# Surrogate-model predictions for possibly hypothetical materials

[ML-r2SCAN] Ba2PdO4 (I41/acd), Pd and Ba on each other's sites, charge: 0: site-exchange energy for two neighboring atoms = 4.4 eV
[ML-r2SCAN] fcc Pt, N at infinite dilution: enthalpy of solution from the pure element = 2.3 eV
[ML-r2SCAN] tetragonal EuMnSbF (No. 129) (remark: without LO-TO splitting): ω_max(Γ) = 256 cm-1
[ML-r2SCAN+rVV10] bcc Na(100)/orthorhombic Ta5B6(010) (remark: this method failed a lab check): work of separation = 1.4 J m-2
[ML-r2SCAN+rVV10] Ni2B(101)/Re(0001) interface (remark: this method failed a lab check): work of separation = 4.9 J m-2
[ML-r2SCAN+rVV10] monoclinic ZnGeSbAs (No. 9): bulk modulus B_0 = 63 GPa
[ML-r2SCAN] rhombohedral Li4RuH6 (No. 167): estimated band gap = 2.8 eV
[ML-r2SCAN] Mg(OH)2 (Fd-3m): optical dielectric constant = 2.4
[ML-r2SCAN+U] triclinic TaTi2NbFe2O12 (No. 1): conduction-band effective mass = 11 m_e
[ML-DD-RSH-CAM] Dy2O3 (P-3m1), Mg on Dy's site (remark: further charges may be stable; 4f levels left out): transition level ε(0/1−) measured from the VBM = 1.6 eV
[ML-r2SCAN] monoclinic K3La(PO4)2 (No. 11): hole effective mass m_h* = 11 m_e
[ML-r2SCAN] NbGe2 contact to GaP(001): interfacial energy = 1.2 J m-2